Estimated by a model fitted to DFT

rock-salt titanium carbide, carbon-vacancy-assisted migration of carbon-site iron; estimated DFT-r2SCAN; migration barrier: 4.81 eV